Predictions of a model fitted to DFT for possibly hypothetical materials (not calculations)

Ti2Al3 (P4/mmm, No. 123) was studied in ML-r²SCAN, where its phonon free energy at 298 K equals 17 meV/atom.
Within ML-r²SCAN, Sr4HgAs2S2 (R3m, No. 160) is found to have a phonon free energy at 298 K of -45 meV/atom.
Ta2NbTl9Se12 (R3, No. 146) was studied in ML-r2SCAN+rVV10, where its phonon free energy at 298 K equals -79 meV/atom.
Sr2PdGe3 (Fmmm, No. 69) was studied in ML-r²SCAN, where its phonon free energy at 298 K equals -41 meV/atom.
Within ML-r²SCAN, PbLa2O5 (Pmmn, No. 59) is found to have a phonon free energy at 298 K of 12 meV/atom.
V4Co6Ge5 (P3m1, No. 156) was studied in ML-r²SCAN, where its phonon free energy at 298 K equals 7 meV/atom.
Within ML-r²SCAN, Ag3BS3 (Amm2, No. 38) is found to have a phonon free energy at 298 K of -26 meV/atom.
RbSc2Cu3S5 (Cmcm, No. 63) was studied in ML-r²SCAN, where its phonon free energy at 298 K equals -17 meV/atom.
Within ML-r²SCAN, Nd2SnTe5 (Pbam, No. 55) is found to have a phonon free energy at 298 K of -66 meV/atom.
KAsO3 (Cm, No. 8) was studied in ML-r²SCAN, where its phonon free energy at 298 K equals 26 meV/atom.
Within ML-r2SCAN+rVV10, CsLuCdSe3 (Cmcm, No. 63) is found to have a phonon free energy at 298 K of -58 meV/atom.
HfSiTe4 (Cmc21) was studied in ML-r2SCAN+rVV10, where its phonon free energy at 298 K equals -43 meV/atom.